compound  space group  method  remark  highest zone-center phonon [cm-1]
monoclinic Ca3Ta6MnCr2CuO24  P21/c, No. 14  ML-r2SCAN  without LO-TO splitting  880
monoclinic CeZrTi6O16  Cm, No. 8  ML-r2SCAN  without LO-TO splitting  818
monoclinic Ca2NiPtO6  C2/m, No. 12  ML-r²SCAN+U  without LO-TO splitting  656
NiHg2TeSe2  P-1  ML-r²SCAN+rVV10  without LO-TO splitting  243
rhombohedral Tl2PtF6  R-3, No. 148  ML-r²SCAN+rVV10  without LO-TO splitting  583
monoclinic NiCl2·2H2O  C2/m, No. 12  ML-r²SCAN+rVV10  without LO-TO splitting  3587
triclinic CaMoON2  P1, No. 1  ML-r2SCAN  without LO-TO splitting  997
Cs2CaGeCl6  P21  ML-r²SCAN+rVV10  without LO-TO splitting  289
CuCr2S4  Fd-3m  ML-r2SCAN  without LO-TO splitting  387
tetragonal Cu2MnSnTe4  I-42m, No. 121  ML-r2SCAN  without LO-TO splitting  200
GdCuO3  Pnma  ML-r2SCAN  without LO-TO splitting  626
triclinic Mo2Si4Se7(CrSe4)4  P-1, No. 2  ML-r²SCAN+U  without LO-TO splitting  472
hexagonal CaNi4O8  P63/mmc, No. 194  ML-r²SCAN+U  without LO-TO splitting  675
rhombohedral AgScSeS  R3m, No. 160  ML-r2SCAN  without LO-TO splitting  322
monoclinic Ba6NaPa3BeSb10  P2/c, No. 13  ML-r2SCAN  without LO-TO splitting  344
monoclinic CaIn4O7  C2/c, No. 15  ML-r2SCAN  without LO-TO splitting  688